{"formula": "AgMnSb4", "sg": "#14", "xc": "ML-DFT (r2SCAN)", "elastic stiffness C44 [GPa]": 27.2}
{"formula": "Sr2B2O5", "sg": "#2", "xc": "ML-DFT (r2SCAN)", "elastic stiffness C44 [GPa]": 25.9}
{"formula": "La4Hf2V9Mo2Ru5", "sg": "#164", "xc": "ML-DFT (r2SCAN)", "elastic stiffness C44 [GPa]": 28.1}
{"formula": "Mg2Zr6N9", "sg": "Pm-3", "xc": "ML-DFT (r2SCAN)", "elastic stiffness C44 [GPa]": 130.4}
{"formula": "Hf6TcSb2", "sg": "#189", "xc": "ML-DFT (r2SCAN)", "elastic stiffness C44 [GPa]": 81.1}
{"formula": "Yb2Y2As3P", "sg": "#166", "xc": "ML-DFT (r2SCAN)", "elastic stiffness C44 [GPa]": 61.2}
{"formula": "Cu2BeSiS4", "sg": "#121", "xc": "ML-DFT (r2SCAN)", "elastic stiffness C44 [GPa]": 57.5}
{"formula": "C10H7F2FeSe2", "sg": "#2", "xc": "ML-r²SCAN+rVV10", "elastic stiffness C44 [GPa]": 8.5}
{"formula": "Y2Pt6Sn", "sg": "#2", "xc": "ML-DFT (r2SCAN)", "elastic stiffness C44 [GPa]": 43.3}
{"formula": "Be2SSe", "sg": "#8", "xc": "ML-r²SCAN+rVV10", "elastic stiffness C44 [GPa]": 70.8}
{"formula": "Ba3SiS5", "sg": "#140", "xc": "ML-r²SCAN+rVV10", "elastic stiffness C44 [GPa]": 29.0}
{"formula": "Zr4Cu3In", "sg": "#174", "xc": "ML-DFT (r2SCAN)", "elastic stiffness C44 [GPa]": 47.4}
{"formula": "NaSrC3O3N3", "sg": "#15", "xc": "ML-DFT (r2SCAN)", "elastic stiffness C44 [GPa]": 16.5}
{"formula": "PdPt6Sb", "sg": "#123", "xc": "ML-DFT (r2SCAN)", "elastic stiffness C44 [GPa]": 51.9}
{"formula": "Cu10Mn3Zn2Sn5S20", "sg": "#5", "xc": "ML-DFT (r2SCAN)", "elastic stiffness C44 [GPa]": 33.8}
{"formula": "CaMgScPd2Rh", "sg": "#38", "xc": "ML-DFT (r2SCAN)", "elastic stiffness C44 [GPa]": 29.5}